Q: What does ML-r2SCAN meta-GGA give for trigonal Lu6Ti3Nb3Si9C8 (P-31m)?
A: The shear modulus is 111 GPa.

Task: estimate the ML-r2SCAN meta-GGA result for Li6Al2V2Te8O3 (P-1).
Answer: electronic permittivity 6.81

Q: What does ML-r2SCAN meta-GGA give for monoclinic FePd8Au3 (C2)?
A: The plasma frequency is 4.39 eV.

Q: What does ML-r2SCAN meta-GGA give for orthorhombic Y2Ni5Ga4 (Fmmm)?
A: The estimated band gap is 0.00 eV.